* In3FeF6 [Fm-3m]: ML-r²SCAN shifted to the HSE06 gap 589 nm refractive index 2.26
* LuCoO4 [I41/amd]: ML-r²SCAN+U shifted to the HSE06 gap 589 nm refractive index 3.09
* Sr3GeI2 [Fddd]: ML-r²SCAN+rVV10 shifted to the HSE06 gap 589 nm refractive index 2.79
* PbSbO(PO4) [P-1]: ML-r²SCAN shifted to the HSE06 gap + spin-orbit coupling 589 nm refractive index 2.05
* RaHAt [P4/nmm]: ML-r²SCAN+rVV10 shifted to the HSE06 gap 589 nm refractive index 2.21
* Hg3Pr7O13F [C2]: ML-r²SCAN shifted to the HSE06 gap 589 nm refractive index 2.09
* Ca3MgCl8 [R-3m]: ML-r²SCAN+rVV10 shifted to the HSE06 gap 589 nm refractive index 1.69
* BaFeCuF6 [R3]: ML-r²SCAN+U shifted to the HSE06 gap 589 nm refractive index 1.78
* SrSnWO6 [C2/m]: ML-r²SCAN shifted to the HSE06 gap 589 nm refractive index 2.01
* AgAu3Si4P4 [P63mc]: ML-r²SCAN shifted to the HSE06 gap 589 nm refractive index 4.30
* CoV3(PO4)4 [Pm]: ML-r²SCAN+U shifted to the HSE06 gap 589 nm refractive index 1.99
* Nd2SrO4 [I4/mmm]: ML-r²SCAN+U shifted to the HSE06 gap 589 nm refractive index 1.98
* CaGdCuTe2S [P4/mmm]: ML-r²SCAN+rVV10 shifted to the HSE06 gap 589 nm refractive index 3.44
* Cs2KV3F18 [P21]: ML-r²SCAN shifted to the HSE06 gap 589 nm refractive index 1.65
* Si2Ge4WC2N12 [P312]: ML-r²SCAN shifted to the HSE06 gap 589 nm refractive index 2.20
* Ca3CdIBr7 [Cm]: ML-r²SCAN+rVV10 shifted to the HSE06 gap 589 nm refractive index 1.89
* Cs3Pb2F7 [I4/mmm]: ML-r²SCAN shifted to the HSE06 gap 589 nm refractive index 1.66
* CaTbAgS3 [P21]: ML-r²SCAN+rVV10 shifted to the HSE06 gap 589 nm refractive index 2.63
* Co6CI12 [Fddd]: ML-r²SCAN+U+rVV10 shifted to the HSE06 gap 589 nm refractive index 3.13
* Ba3ScAlTeSe3S5 [Imm2]: ML-r²SCAN shifted to the HSE06 gap 589 nm refractive index 2.96
* BaTl2ZnO8 [I41/amd]: ML-r²SCAN+U shifted to the HSE06 gap 589 nm refractive index 2.31
* MgMnO2 [P21/m]: ML-r²SCAN+U shifted to the HSE06 gap 589 nm refractive index 1.92
* Ag2CdGeSeS3 [Cm]: ML-r²SCAN shifted to the HSE06 gap 589 nm refractive index 2.77
* BaAg2PdF6 [C2/m]: ML-r²SCAN shifted to the HSE06 gap 589 nm refractive index 1.76